{"formula": "intermetallic Ca5AuCo4", "sg": "P4/mmm, No. 123", "xc": "ML-r2SCAN meta-GGA", "unscreened plasma energy of free electrons [eV]": 3.1}
{"formula": "Pd2HgAsSe4", "sg": "I-4", "xc": "ML-r2SCAN+rVV10", "unscreened plasma energy of free electrons [eV]": 2.4}
{"formula": "Pd5Si2Pt", "sg": "I4/mmm, No. 139", "xc": "ML-r2SCAN meta-GGA", "unscreened plasma energy of free electrons [eV]": 3.2}
{"formula": "intermetallic NaAu2Al2", "sg": "P4/nmm, No. 129", "xc": "ML-r2SCAN meta-GGA", "unscreened plasma energy of free electrons [eV]": 5.8}
{"formula": "Y2Ga3Ru", "sg": "Fmmm", "xc": "ML-r2SCAN meta-GGA", "unscreened plasma energy of free electrons [eV]": 3.3}
{"formula": "CaTeMg2", "sg": "P4/mmm, No. 123", "xc": "ML-r2SCAN meta-GGA", "unscreened plasma energy of free electrons [eV]": 4.3}
{"formula": "intermetallic Mg5Zn16Ga10Au24", "sg": "P-62m, No. 189", "xc": "ML-r2SCAN meta-GGA", "unscreened plasma energy of free electrons [eV]": 5.6}
{"formula": "LiMnTe2", "sg": "Pnnm", "xc": "ML-r2SCAN meta-GGA", "unscreened plasma energy of free electrons [eV]": 2.6}